ML-rev-vdW-DF2 gives a trigonal In₂V₂Te₅(0001) slab (P-3m1) a work function of 4.6 eV. ML-r²SCAN gives orthorhombic Tl₂YOsO₇ (Cmmm) an electron effective mass of 0.5 m_e. ML-r²SCAN+rVV10 predicts that silicon-carbon-hydrogen glass (63 at.% Si, 18 at.% C and 19 at.% H, 2.053 g/cc) (remark: a learned potential made the glass) has a Young's modulus of 92 GPa. ML-r²SCAN+rVV10 gives P63/mmc Pt2B(0001) on P3121 AlAsO4(01-12) (remark: this method failed a lab check) a work of separation of 1.4 J/m². ML-r²SCAN+rVV10 with HSE06 band edges gives vanadium replacing cadmium in orthorhombic Cd₄Te₃S (Pmm2) (under the most favorable growth conditions for the defect) (remark: further charges may be stable) a formation energy with Fermi level in mid gap of 1.4 eV. ML-r²SCAN+rVV10 gives bilayer ZrNI (remark: this method failed a lab check) a work of separation of 0.26 J/m². ML-r²SCAN predicts that an orthorhombic InSi₃N₅(100) slab (Imm2) has a surface energy of 2.0 J/m2. ML-HSE06 with spin–orbit coupling predicts that the Ga₀.₁₂₅In₀.₈₇₅As–In₀.₄₃₇₅Al₀.₅₆₂₅As₀.₆₂₅P₀.₃₇₅ heterointerface on a (001) GaSb substrate (remark: this method failed a lab check) has a hole barrier from the first layer into the second of 0.2 eV.